ML-r2SCAN and r2SCAN+rVV10 gives Na3LiH4S12 in P3m1 a static dielectric constant ε_0 of 5.83. ML-r2SCANh predicts that RbYSiO4 in P2_1/m has a static dielectric constant ε_0 of 8.9. ML-r²SCAN predicts that ScBe6Al8N13 (scandium beryllium aluminum nitride) in C2/m has a static dielectric constant ε_0 of 12.3. ML-r2SCAN+U and HSE06 gives CsRh(SO4)2 in P-3 a static dielectric constant ε_0 of 5.69.